A fitted model's guesses:

crystal	symmetry	case	theory	remark	result
Sn (100)/diamond-type C (111)	-	-	ML-r²SCAN+rVV10 with HSE06 band edges	-	electron barrier 3.9 eV
cubic SrO (100)/orthorhombic Pb₂OClF (010) heterojunction	-	-	ML-r²SCAN+rVV10 with HSE06 band edges	-	valence offset (film less substrate) 1.9 eV
MgAg deposited on N-terminated diamond (111)	-	-	ML-r²SCAN	-	interface energy 4.0 J/m²
amorphous B–Si–O–N (31.5 at.% B, 13.5 at.% Si, 16.5 at.% O and 38.5 at.% N)	-	-	ML-r²SCAN+rVV10	a learned potential made the glass	Young's modulus 128 GPa
bilayer NbTe	-	-	ML-r²SCAN+rVV10	this method failed a lab check	work of separation 0.46 J/m²
In₀.₈₁₂₅Ga₀.₁₈₇₅As₀.₈₁₂₅Sb₀.₁₈₇₅/AlAs₀.₅Sb₀.₅ heterojunction, coherently strained to (001)-oriented InAs₀.₃₁₂₅P₀.₆₈₇₅	-	-	ML-HSE06 with spin–orbit coupling	this method failed a lab check	hole barrier from the first layer into the second 0.3 eV
Sc₂Ti₃N₆	C2/m, monoclinic	Li_Ti defect, growth conditions most conducive to defect formation	ML-r²SCAN with HSE06 band edges	further charges may be stable	formation energy with Fermi level in mid gap 1.9 eV
aluminum arsenate (AlAsO₄)	C2/m, monoclinic	(201̄)-oriented surface	an ML model of the study of adsorption in HSE06+D4 (starting from r²SCAN's structures)	-	adsorption energy of OH by HSE06+D4 2.2 eV
amorphous Te–La–Zr–O (18.5 at.% Te, 13.9 at.% La, 3.2 at.% Zr and 64.3 at.% O)	-	-	ML-r²SCAN+rVV10	a learned potential made the glass	formation energy -2.3 eV/atom
amorphous ZrTeSe (atomic ratio Zr:Te:Se = 27:31:42)	-	-	ML-r²SCAN+rVV10	a learned potential made the glass	density 5.2 g/cm³
(101̄1) LaCu₅ surface	P6/mmm, hexagonal	-	ML-r²SCAN	-	work function 3.6 eV
(101) Y₂AgAl₆ surface	I4₁/amd, tetragonal	-	ML-r²SCAN	-	surface energy 1.2 J/m2